All values below are estimates from a machine-learned model of what the named method would give, not calculations or measurements. Some random noise has been added.

For the Al(001)/TaSi2(0001) (C40 structure) boundary decorated with 4.1e14 atoms/cm² of N (remark: this method has passed no lab check, and failed one on pairs that react), we find the estimated r2SCAN+rVV10 work of separation (relaxed, with the impurity staying on whichever surface gives the lower energy) to be about 2.7 J/m².
The estimated r2SCAN data give the segregation energy (negative when the best interface site is more stable than a site inside the semiconductor) for a single Sn atom replacing Ge at the interface of Co (hcp) on Ge(110) (remark: an idealized interface) as about -0.55 eV.
According to estimated HSE06, the defect binding energy (pair and separate parts all uncharged, positive means bound) for a single Si atom replacing P and a single Zr interstitial on neighbouring sites in GaP equals about 2.9 eV.
In the estimated r2SCAN+rVV10 description of molybdenum disilicide-type MoSi2(110) coated with Cd(0001), with 3.8 O atoms per square nanometre at the boundary (remark: this method has passed no lab check, and failed one on pairs that react), the relaxed work of separation (cost per unit area of detaching the film, with the impurity on the more favourable face) is about 0.7 J/m².
Method: estimated HSE06; property: defect-pair binding energy; structure: a single Mn interstitial and Pd occupying one Si site side by side in ZrSiO4 (I41/amd) (remark: all defects neutral); value: 6.52 eV.
For Se substituting for Si at the SiGe(001) face beneath a layer of ScSi (CrB type) (remark: an idealized interface), the solute segregation energy (energy with the dopant at its preferred interface site less that with it in the semiconductor) at the estimated r2SCAN level of theory is -2.93 eV.
Checked the estimated r2SCAN relaxed separation energy per unit area for CuAu(101) deposited over B at an areal density of 8.6 nm^-2 on CuAl2-type Ta2Si(112) (remark: not checked against measurements) and got 2.11 J/m².
Q: What is the estimated r2SCAN+rVV10 impurity-modified work of separation for the Au(001)-on-Hf-ended SrHfO3(101) (orthorhombic perovskite structure) interface carrying F impurities at 1.1e15 cm⁻² (remark: this method failed a lab check: a work of adhesion's change between two substrates)? A: 2.2 J/m².
According to estimated HSE06, the pair binding energy (energy of the isolated neutral defects minus that of the neutral pair) for SiGe with one Mn atom in an interstitial position sitting right next to substitutional Ga on the Ge site equals 1.3 eV.
For the nearest-neighbour configuration of the Zr interstitial and one Sc atom in place of a host Ge atom in SiGe, ordered as zinc blende (the real alloy is random), the estimated HSE06 binding energy (separated minus paired, all defects neutral) is 2.1 eV.
Checked the estimated r2SCAN best-site segregation energy (interface minus semiconductor interior) for substitutional Te on the Ge site at the interface that Ge(110) forms with ZrGe2 (remark: an idealized interface) and got -2.53 eV.
Entry for a pair of adjacent defects in crystalline InGaZnO4, with Ga and Zn ordered in rows comprising a vacancy on the O sublattice and one Co atom in place of a host Ga atom: estimated HSE06 binding energy (cost of moving the two defects far apart, all species neutral) = about 0.7 eV.
Based on estimated r2SCAN, the segregation energy (dopant energy at the best interface site minus that inside the semiconductor) for one Zn atom in an interstitial position sitting between the RhSb film and the Si(001) surface (remark: an idealized interface) is estimated at -2.0 eV.
